Calculated results with some random noise added

| formula | symmetry | system | theory | remark | result |
|---|---|---|---|---|---|
| 2H-tungsten(IV) sulfide | - | sulfur–tungsten divacancy (V_S–V_W) | approximate HSE06 | v_S–v_W(-3) may not be converged; at or just beyond a band edge in HSE06 | transition level ε(2−/3−) measured from the VBM 0.87 eV |
| alpha-Al2O3 | R-3c | F on O's site next to Y on Al's site | approximate HSE06 | some electrons of F_O–Y_Al(-2) may be the host's own | transition level ε(−/2−) measured from the VBM 7.74 eV |
| tetragonal SrTiO3 | I4/mcm | Al on Ti's site next to Na on Sr's site | approximate HSE06 | sensitive to the host's soft mode; the perfect host can distort, which the reference lacks; the host may rearrange around Al_Ti–Na_Sr(0) | transition level ε(0/2−) measured from the VBM 0.13 eV |
| B1 magnesium monoxide | - | Li replacing Mg next to a Mg vacancy (Li_Mg–V_Mg) | approximate HSE06 | the host may rearrange around Li_Mg–v_Mg(+1) | transition level ε(+/0) measured from the VBM 0.44 eV |
| rhombohedral lanthanum aluminium oxide | - | N replacing O next to an O vacancy (N_O–V_O) | approximate HSE06 | - | transition level ε(+/0) measured from the VBM 3.6 eV |
| Si2N2O (disilicon dinitride oxide) | Cmc21, orthorhombic | O antisite on the N site next to a N vacancy (O_N–V_N) | approximate HSE06 | O_N–v_N(+4) can rearrange into a lower defect; O_N–v_N(+4) may not be converged; at or just beyond a band edge in HSE06 | transition level ε(4+/2+) measured from the VBM -0.04 eV |
| monoclinic hafnium(IV) oxide | P21/c, monoclinic | C replacing O next to Sr replacing Hf (C_O–Sr_Hf) | approximate HSE06 | the host may rearrange around C_O–Sr_Hf(+1) | transition level ε(2+/+) measured from the VBM 3.29 eV |
| 4H-carborundum | - | As replacing Si next to a H interstitial defect (As_Si–H_i) | approximate HSE06 | - | transition level ε(2+/0) measured from the VBM 1.22 eV |
| bixbyite In2O3 | Ia-3 | Hf on In's site next to Zn on In's site | approximate HSE06 | - | transition level ε(+/0) measured from the VBM -0.2 eV |
| h-BN | P63/mmc | Si on B's site next to a vacancy of B | approximate HSE06 | Si_B–v_B(-3) may not be converged | transition level ε(2−/3−) measured from the VBM 5.96 eV |
| InGaZnO4 | P2/m | Li on Zn's site next to N on O's site, an ordered alloy | approximate HSE06 | the host may rearrange around Li_Zn–N_O(+6); Li_Zn–N_O(+6) may not be converged; Li_Zn–N_O(+4) has rearranged away from the named sites; Li_Zn–N_O(+4) may not be converged | transition level ε(6+/4+) measured from the VBM 0.16 eV |
| HfZrO4 | Pc | Si on Hf's site next to Si on Hf's site, an ordered alloy | approximate HSE06 | the host may rearrange around Si_Hf–Si_Hf(+2) | transition level ε(2+/+) measured from the VBM 0.6 eV |